## CdMg2SSe2 (P6_3mc)
ML-r2SCAN and r2SCAN+rVV10 results
optical dielectric constant: 4.65